Estimated by a model fitted to DFT

ML-predicted HSE06 predicts that a single Fe atom replacing Hf directly beside the F interstitial in polar orthorhombic HfO2 (remark: shallow levels aren't counted) has a transition level above valence band (-2/-3) of 3.46 eV.